formula & space group & system & method & remark & transition level above valence band (+1/0) [eV] \\
\hline
Cs4SCl2 & I41/amd & Cl vacancy & ML-DD-RSH-CAM & further charges may be stable & 3.03 \\